These notes report only estimates from a machine-learned model of what the named methods would give, not calculations or measurements. Some random noise has been added.

Within ML-predicted HSE06, the binding energy (neutral pair relative to its separate neutral parts, positive if bound) for a defect pair in monolayer WS2 with an added Ti atom on top of the layer next to Si occupying one S site comes to 2.9 eV.
Based on ML-predicted HSE06, the pair binding strength (energy by which the neutral pair lies below its separate neutral constituents) for rock-salt MgO with vanadium substituting for Mg sitting right next to C occupying one O site is estimated at 6.42 eV.
Note that the ML-predicted HSE06 defect-defect binding energy for one Cl atom in place of a host O atom directly beside interstitial W in HfSiO4 (remark: all defects neutral) is -0.29 eV.
In the case of a pair of adjacent defects in cuprite Cu2O comprising a single Mn atom replacing Cu and a single Cl interstitial, the neutral-state binding energy from ML-predicted HSE06 is 2.1 eV.
With the ML-predicted HSE06 functional, the binding energy (energy released when two neutral defects form a neutral pair) for the 1NN complex of Sr occupying one Si site with Ag substituting for Si in β-Si3N4 works out to 1.5 eV.
With exchange and correlation described by ML-predicted HSE06, the defect binding energy (pair and separate parts all uncharged, positive means bound) for the defect formed when an empty O lattice site captures one vanadium atom in an interstitial position in SiO2 is 3.05 eV.
ML-predicted HSE06 puts the pair stabilization energy (energy saved by combining two neutral defects into a neutral complex) for an interstitial Zn atom as a nearest neighbour of a single Li interstitial in BAs at about 1.0 eV.
Applied to the nearest-neighbour pair of a single H interstitial and As substituting for Ce in CeO2, ML-predicted HSE06 gives the pair dissociation energy (energy needed to split the neutral pair into isolated neutral defects) as about 2.0 eV.
If ML-predicted HSE06 is used for the first-neighbour pair formed by the Zn_i defect and an interstitial Cl atom in wurtzite AlN, the resulting pair binding energy (energy of the isolated neutral defects minus that of the neutral pair) is 3.4 eV.
ML-predicted HSE06 predicts the pair binding energy (energy of the isolated neutral defects minus that of the neutral pair) for the S_Se substitutional defect with an extra F atom between lattice sites as its nearest neighbour in zinc-blende ZnSe to be 1.1 eV.
The pair binding energy that ML-predicted HSE06 assigns to β-Si3N4 in which a vacant Si site has captured the Mn_i defect (remark: all defects neutral) is 9.8 eV.
Method: ML-predicted HSE06; property: pair binding energy (energy of the isolated neutral defects minus that of the neutral pair); structure: the nearest-neighbour configuration of one Nb atom in an interstitial position and Te on the S sublattice in WS2 (P63/mmc); value: 0.2 eV.
The ML-predicted HSE06 value of the pair binding energy (neutral charge states, negative if unbound) for a pair of adjacent defects in monolayer WSe2 comprising the Au_W substitutional defect and Ni at a site normally held by W is 1.48 eV.
With ML-predicted HSE06, the defect-pair binding energy (all species neutral, positive for attraction) for substitutional Cl on the P site and Y at a site normally held by Ga on neighbouring sites in zinc-blende GaP is 1.14 eV.
